Within ML-r²SCAN with HSE06 band edges, the ScSn2/Si(100) metal-semiconductor junction, with segregated As (remark: this method failed a lab check) is found to have an electron injection barrier of 0.0 eV.

the Ru2B3/Si(111) metal-semiconductor junction, with segregated Sn was studied in ML-r²SCAN with HSE06 band edges (remark: this method failed a lab check), where its electron injection barrier equals 0.5 eV.

Ti5Ge3 on diamond(111) was studied in ML-r²SCAN with HSE06 band edges (remark: this method failed a lab check), where its electron injection barrier equals 4.0 eV.

the MgEr/O-terminated diamond(110) metal-semiconductor junction was studied in ML-r²SCAN with HSE06 band edges (remark: this method failed a lab check; 4f levels left out), where its electron injection barrier equals 3.8 eV.

Within ML-r²SCAN with HSE06 band edges, the ZrVSi/Si(111) metal-semiconductor junction, with segregated Sb (remark: this method failed a lab check) is found to have an electron injection barrier of 0.3 eV.

the Y2In/AlSb(001) metal-semiconductor junction was studied in ML-r²SCAN with HSE06 band edges (remark: this method failed a lab check), where its electron injection barrier equals 0.6 eV.

the YB2/AlN(0001) metal-semiconductor junction was studied in ML-r²SCAN with HSE06 band edges (remark: this method failed a lab check), where its electron injection barrier equals 3.1 eV.

the Er3Si5/ZnO(10-10) metal-semiconductor junction was studied in ML-r²SCAN with HSE06 band edges (remark: this method failed a lab check; 4f levels left out), where its electron injection barrier equals -0.4 eV.

Within ML-r²SCAN with HSE06 band edges, PdCu3 on CdS(10-10) (remark: this method failed a lab check) is found to have an electron injection barrier of 0.4 eV.

Hf2Si on AlN(10-10) was studied in ML-r²SCAN with HSE06 band edges (remark: this method failed a lab check), where its electron injection barrier equals 2.4 eV.

ScPd2Ga on AlGaN2(0001) was studied in ML-r²SCAN with HSE06 band edges (remark: this method failed a lab check), where its electron injection barrier equals 1.8 eV.

Within ML-r²SCAN with HSE06 band edges, the ZrRu2/CdSe(0001) metal-semiconductor junction (remark: this method failed a lab check) is found to have an electron injection barrier of -0.5 eV.